Estimates, from a fitted model

Table. ML-estimated highest phonon frequency [cm^-1].
H3SbO4 is 2962
Y6Se5 is 214
Na3WO8 is 940
K3Sb2Br9 is 213
Rb3Hf7NdCl20 is 354
LaTe0.97Se0.03 is 156
ZrCO3F (space group P-62c, hexagonal) is 1618
Cs2YAgCl6 is 295
FeH2SeO5 is 2274
La1.5Ga0.5O3 is 650
Hf3GaN2 is 545
In0.56Ga0.44As is 253
Rb5NaYTiF13 is 577
B5H3PtO10 is 2340
Ba3Ta2ZnS9 is 434
EuGd2Cr4Ni2O12 is 697
Na2Gd2Ga3Rh3S13 is 397
N1.84O0.16H8SiF6 is 2619
Ba6Cl4O2 (space group P21/c) is 261
NaYbAg6Se2S3 is 293
MgP2H6O7 is 2728
CdSeI is 218
Yb6ErNbO13 is 740
Cs2SeF6 is 559
GdTiNbO6 is 855
Ca2CuI2O2 is 572
Sc2Ir2O7 is 714
RbCrBrO3 (space group P21/c) is 956
MnPS0.3Se2.7 (space group R-3) is 534
Cs2BrGa(CN)6 is 2263
K2SiTe3 is 415
CsZnI3 is 188